# Estimates from a network trained on simulations

When SrAsS (Immm, no. 71) is calculated with ML-r2SCAN meta-GGA, the elastic constant C13 is 30 GPa.

We ran ML-r2SCAN meta-GGA on ZrPt2Si2 (Pmmm, no. 47) and found that its elastic constant C13 is 157 GPa.

When BaPbHf2Ge3O12 (P212121) is calculated with ML-r2SCAN meta-GGA, the elastic constant C13 is 64 GPa.

We ran ML-r2SCAN meta-GGA on Nb2FeNiSn2 (I-42d) and found that its elastic constant C13 is 97 GPa.

We ran ML-r2SCAN meta-GGA on RhAuSn4 (P4/mmm, no. 123) and found that its elastic constant C13 is 74 GPa.

We ran ML-r2SCAN meta-GGA on Ta2Ag (I4/mmm, no. 139) and found that its elastic constant C13 is 144 GPa.

We ran ML-r2SCAN+rVV10 and r2SCAN on Sr2ZnSbAs (Cmc21, no. 36) and found that its elastic constant C13 is 26 GPa.

We ran ML-r2SCAN meta-GGA on SrCa10LaMg4P4 (R-3m, no. 166) and found that its elastic constant C13 is 11 GPa.

We ran ML-r2SCAN meta-GGA on Zr4SnO10 (P-1, no. 2) and found that its elastic constant C13 is 143 GPa.

We ran ML-r2SCAN+rVV10 on Ba3SrSbAsO (Cmcm, no. 63) and found that its elastic constant C13 is 25 GPa.

We ran ML-r2SCAN meta-GGA on SrZnSn2 (P4/mmm, no. 123) and found that its elastic constant C13 is 28 GPa.

We ran ML-r2SCAN meta-GGA on HfSc2Si2 (P4/mbm) and found that its elastic constant C13 is 71 GPa.